Approximate values from a learned model (not first-principles results)

We ran ML-r2SCAN+rVV10 on a (001) slab of CoMnSe2 (space group P-4m2) and found that its work function is 5.2 eV.
When a (101) slab of RbTlCaBr4 (space group I4mm) is calculated with ML-r2SCAN+rVV10, the surface energy is 0.2 J/m2.
We ran ML-r2SCAN on the interface between largely disordered CaZr and ZrO2, with 2 O/nm² at the interface (remark: a learned potential made the glass; this method failed a lab check) and found that its effective work function is 3.5 eV.
We ran ML-HSE06 on a (110) slab of anhydrous calcium sulfate (space group Cmcm) (from the bulk band edges) and found that its ionization energy is 8.7 eV.
We ran ML-r2SCAN+rVV10 on Hf0.66Ta0.18B0.16Ox glass (remark: a learned potential made the glass) and found that its Young's modulus is 125 GPa.
We ran an ML model of a dielectric-dependent hybrid+SOC on YAl0.25In0.75O3/Ba0.5Pb0.5SnO3 (substrate: SrTiO3(001)) (remark: this method failed a lab check) and found that its electron barrier from the first layer into the second is -2.2 eV.
We ran ML-r2SCAN on Rb2Pb3PuO6 (space group C2/m) and found that its estimated band gap is 1.2 eV.
When CuPd (110) on PbWO4 (101) (scheelite type) is calculated with ML-r2SCAN+rVV10 with HSE06 band edges, the electron barrier is 2.2 eV.
We ran ML-r2SCAN on amorphous Co75Te25 oxide (remark: a learned potential made the glass) and found that its static dielectric constant is 14.
We ran ML-r2SCAN+rVV10 on Ag(111) on Ta2C(0001) (anti-CdI2 structure) (remark: this method failed a lab check) and found that its work of separation is 3.3 J/m².
We ran ML-r2SCAN on the (511) surface of V2MnRh3 (space group Cmmm) and found that its surface energy is 2.3 J/m2.
We ran ML-RPBE on a (100) slab of Ga3GeIr6Se (space group C2) and found that its adsorption energy of O by RPBE is 1.3 eV.
When Nb5Cu8Al3 (space group Pm-3m) is calculated with ML-r2SCAN, the formation energy is -0.1 eV/atom.
When the (001) surface of NiFe2Os14S31 (space group P1) is calculated with an ML model of the study of adsorption in HSE06 (starting from r2SCAN+rVV10's structures), the adsorption energy of CO by HSE06 is -1.6 eV.
When ZnCdSe (Zn fraction 0.25)/GaAsSb (Sb fraction 0.1875) (substrate: MgS0.5Se0.5(001)) is calculated with ML-HSE06+SOC (remark: this method failed a lab check), the hole barrier from the first layer into the second is -1.0 eV.
When Cr (110) on NiSi (011) (MnP type) is calculated with ML-r2SCAN+rVV10 (remark: this method failed a lab check), the work of separation is 3.7 J/m².
When Si-Al-O-N glass (cation ratio Si:Al = 75:25, N/(N+O) = 0.13) is calculated with an ML model of a learned potential, the density is 2.4 g/cm³.
We ran ML-r2SCAN and HSE06 on Eu3GaO6 (space group Cmc21) and found that its electronic permittivity is 3.9.
When amorphous Si56H35N6O3 at 1.809 g/cm³ is calculated with ML-r2SCAN+rVV10 (remark: a learned potential made the glass), the Young's modulus is 50 GPa.
When a dilute Al solute in elemental ruthenium (space group P63/mmc) is calculated with ML-r2SCAN, the heat of solution from its element is -0.6 eV.
When C38H38O4 (space group P-1) is calculated with ML-r2SCAN, the electronic permittivity is 3.0.
When a neutral Si vacancy in Si2BAsO8 (space group P-4) (Si-rich) is calculated with ML-r2SCAN, the formation energy is 14.2 eV.
When Ba2(BO3)Cl (space group I4122) is calculated with ML-r2SCAN, the static dielectric constant is 10.
When C2/c MgGeO3(110) on Pm-3m CsHgF3(100), fit 3 is calculated with ML-r2SCAN+rVV10 with HSE06 band edges, the valence offset (film less substrate) is -0.2 eV.
When Zr3In on SiGe(110) is calculated with ML-r2SCAN with HSE06 band edges (remark: this method failed a lab check), the electron barrier is 0.5 eV.
We ran ML-r2SCAN+D3 on Ga–Ge–Si–Te glass (6 at.% Ga, 12 at.% Ge, 11 at.% Si and 71 at.% Te) (remark: a learned potential made the glass) and found that its estimated gap without tail states is 1.0 eV.
We ran ML-r2SCAN on the (001) surface of YTaCo4B4 (space group P4/mmm) and found that its surface energy is 2.3 J/m2.
When Rh alloyed with Y (T = 750 K) is calculated with ML-r2SCAN, the free energy of segregation to grain boundaries is -1.2 eV.
We ran ML-r2SCAN on ZnCr5O8 (space group Cccm) (remark: without LO-TO splitting) and found that its highest zone-center phonon frequency is 687 cm-1.
When KNb0.25Sb0.75O3/Y0.5Bi0.5ScO3 (substrate: SrTiO3(001)) is calculated with an ML model of a dielectric-dependent hybrid+SOC (remark: this method failed a lab check), the electron barrier from the first layer into the second is 2.4 eV.
We ran ML-HSE06+SOC on In0.1875Al0.8125N/In0.1875Ga0.8125N on Al0.75Ga0.25N(0001) (remark: this method failed a lab check) and found that its hole barrier from the first layer into the second is -0.6 eV.
We ran ML-RPBE on a (20-3) slab of CaAu2Al3 (space group C2/m) and found that its adsorption energy of H by RPBE is -0.2 eV.